Machine-learning estimates for known or invented materials (not first-principles results):

When Se vacancy in BeZnSe2 (P-4m2) (in the growth that favours it most) is calculated with ML-r²SCAN+rVV10 with HSE06 band edges (remark: further charges may be stable), the formation energy at the VBM for charge state -1 is 4.91 eV.
We ran ML-r²SCAN with HSE06 band edges on the V(B) defect in cubic zinc chloroborate boracite (in the growth that favours it most) (remark: further charges may be stable) and found that its formation energy at the VBM for charge state -1 is 8.25 eV.
When the V(As) defect in As3Ge2Sn (C2/m) (in the growth that favours it most) is calculated with ML-r²SCAN+rVV10 with HSE06 band edges (remark: further charges may be stable), the formation energy at the VBM for charge state -1 is 1.96 eV.
We ran ML-r²SCAN+rVV10 with HSE06 band edges on the Cl(Se) defect in germanium(IV) selenide (P21/c) (in the growth that favours it most) (remark: further charges may be stable) and found that its formation energy at the VBM for charge state -1 is 2.55 eV.